Surrogate-model predictions

At the ML-estimated r2SCAN+rVV10 level, a hexagonal Nb₃S₄ (101̄0)/orthorhombic BaBr₂ (100) junction (remark: this method failed a lab check: work of separation) shows a work of separation W_sep of 0.8 J m⁻².
At the ML-estimated r2SCAN+rVV10 level, CuPd (110) bonded to Mo-terminated Mo₂B (001) (remark: this method has passed no lab check, and failed one on pairs that react) shows a work of separation W_sep of 4.42 J m⁻².
At the ML-estimated r2SCAN+rVV10 level, Fm-3m Au(100) on Cc Cu2SiS3(010) (remark: this method failed a lab check: work of separation) shows a work of separation W_sep of 1.14 J m⁻².
At the ML-estimated r2SCAN+rVV10 level, a hexagonal CdS (0001)A/trigonal La₂O₂Se (0001) junction shows a work of separation W_sep of 0.94 J m⁻².
According to ML-estimated r2SCAN+rVV10, a hexagonal PtSn (101̄1)/hexagonal Re (101̄0) junction has a work of separation W_sep of 3.4 J m⁻².
At the ML-estimated r2SCAN+rVV10 level, P63/mmc Pt2Si3(0001) on R-3 CaPdF6(01-12) (remark: this method failed a lab check: work of separation) shows a work of separation W_sep of 2.59 J m⁻².
According to ML-estimated r2SCAN+rVV10, Im-3m Ta(110) on P-6m2 NbN(10-11) has a work of separation W_sep of 4.6 J m⁻².
According to ML-estimated r2SCAN+rVV10, a hexagonal Ru₂B₃ (101̄2)/Cu3Au-type HfIr₃ (100) junction has a work of separation W_sep of 5.57 J m⁻².
According to ML-estimated r2SCAN+rVV10, a cubic LuPd (110)/hexagonal Ti₂InN (0001) junction has a work of separation W_sep of 3.35 J m⁻².
According to ML-estimated r2SCAN+rVV10, Ru (0001) bonded to NaTaO₃ (010) (remark: this method failed a lab check: a work of adhesion's change between two substrates) has a work of separation W_sep of 0.94 J m⁻².
At the ML-estimated r2SCAN+rVV10 level, a CuAu-type NbIr (110)/hexagonal Ho (101̄0) junction shows a work of separation W_sep of 3.83 J m⁻².
At the ML-estimated r2SCAN+rVV10 level, Fm-3m Th(110) on Fd-3m Gd2Ti2O7(110) (remark: this method failed a lab check: work of separation) shows a work of separation W_sep of 2.52 J m⁻².
According to ML-estimated r2SCAN+rVV10, a Cu3Au-type HfIr₃ (100)/monoclinic TaSe₃ (001) junction has a work of separation W_sep of 2.48 J m⁻².
At the ML-estimated r2SCAN+rVV10 level, a hexagonal ZrB₂ (101̄1)/hexagonal Tc (0001) junction shows a work of separation W_sep of 4.42 J m⁻².
According to ML-estimated r2SCAN+rVV10, a cubic Laves phase YNi₂ (110)/tetragonal TiAl₃ (112) junction has a work of separation W_sep of 3.66 J m⁻².
At the ML-estimated r2SCAN+rVV10 level, a trigonal Co₂AlSi₂ (0001)/orthorhombic AgCuS (001) junction (remark: this method failed a lab check: work of separation) shows a work of separation W_sep of 2.16 J m⁻².
According to ML-estimated r2SCAN+rVV10, P-6m2 NbN(10-10) on P42/mnm MnF2(110) (remark: this method failed a lab check: work of separation) has a work of separation W_sep of 1.04 J m⁻².
According to ML-estimated r2SCAN+rVV10, a Cu3Au-type NbIr₃ (111)/orthorhombic perovskite GdGaO₃ (110) junction (remark: this method failed a lab check: work of separation) has a work of separation W_sep of 2.31 J m⁻².
At the ML-estimated r2SCAN+rVV10 level, an orthorhombic BaBr₂ (100)/rhombohedral Bi₂Se₃ (0001) junction shows a work of separation W_sep of 0.2 J m⁻².
According to ML-estimated r2SCAN+rVV10, Ibam V6Si5(011) on Cmcm YSi(010) has a work of separation W_sep of 2.51 J m⁻².
At the ML-estimated r2SCAN+rVV10 level, a tetragonal Fe₂B (001)/pyrochlore Bi₂Ir₂O₇ (100) junction shows a work of separation W_sep of 2.55 J m⁻².
According to ML-estimated r2SCAN+rVV10, a cubic InAs (110)/cubic Mg₂Sn (111) junction has a work of separation W_sep of 0.76 J m⁻².
At the ML-estimated r2SCAN+rVV10 level, a rhombohedral CrBr₃ (0001)/cubic HfO₂ (111) junction shows a work of separation W_sep of 0.34 J m⁻².
At the ML-estimated r2SCAN+rVV10 level, Cd (0001) bonded to Nb₂C (011̄1) (remark: this method has passed no lab check, and failed one on pairs that react) shows a work of separation W_sep of 2.08 J m⁻².